Output of a DFT surrogate for possibly hypothetical materials (not first-principles results).

Compound; Space group; Functional; Remark; Result
In0.5Ga0.5As0.1875P0.375Sb0.4375/Si0.53125Ge0.46875 on In0.5Al0.5P(001); -; ML-HSE06 + spin-orbit coupling; this method failed a lab check; electron barrier from the first layer into the second -0.21 eV
Os2HfSn; Fm-3m, No. 225; ML-DFT-r2SCAN; -; hole mass 0.182 m_e